monoclinic TiCaSi2O7 (space group C2, no. 5) by ML-r2SCAN → density 3.43 g/cm3
hexagonal RuNi6Fe (space group P-6m2, no. 187) by ML-r2SCAN → ε′(633 nm) -11.5